## ZrNi3/CdTe(110)
ML-r2SCAN with HSE06 band edges results
remark: this method failed a lab check
barrier height Φ_Bp: 1.26 eV

## AlGaN2(100) [wurtzite (11-20)]/rhombohedral Ga2O3(01-12) interface, fit 2
ML-r2SCAN+rVV10 results
dipole-induced potential shift at the interface: -0.13 eV

## Li2Al4Br (space group P4/nmm)
ML-r2SCAN+rVV10 results
mass per unit volume: 2.52 g cm⁻³

## CaSnS3 (space group Pnma)
ML-r2SCAN + SOC results
magnitude of the valence-band spin splitting: 0.00 meV

## Rb2ZrBr2F4 (space group C2/m)
ML-r2SCAN results
estimated min. direct gap: 4.92 eV

## Y2Sc3Sn2 (space group C2/m)
ML-r2SCAN results
bare conduction-electron plasma energy E_p: 1.72 eV

## Li3Pr3P4S16 (space group P-1)
ML-HSE06 results
remark: 4f levels left out
estimated min. direct gap: 3.32 eV

## BaGaCuGe2Si (space group Fmmm)
ML-r2SCAN results
abs. cross section per particle volume (small sphere in water, 700–1350 nm): 4.17 μm²/μm³

## ZnZr2NbO8 (space group C2/m)
ML-r2SCAN+U results
maximum phonon frequency: 855 cm-1

## VMnRuRh (space group F-43m)
ML-r2SCAN results
λ_dip (reflectance): 534 nm

## NaCoZnH6 (space group P312)
ML-r2SCAN results
hole effective mass m_h* in the (001) plane: 3.01 m₀

## Mg3AsN (space group P4/mbm)
ML-r2SCAN results
estimated bandgap volume deformation potential α_V: -0.49 eV

## La7Al8SbSe16O8 (space group P-1)
ML-r2SCAN+rVV10 shifted to the HSE06 gap results
long-wavelength refractive index: 2.42

## Co2Si/Si(111), with segregated Ba
ML-r2SCAN with HSE06 band edges results
remark: this method failed a lab check
barrier height Φ_Bp: 0.76 eV

## K3AsH6C2O8 (space group P-1)
ML-r2SCAN+rVV10 shifted to the HSE06 gap results
Abbe value: 64

## LaAu6Bi2 (space group Immm)
ML-r2SCAN results
interband contribution to ε_2 at 5 eV: 6.60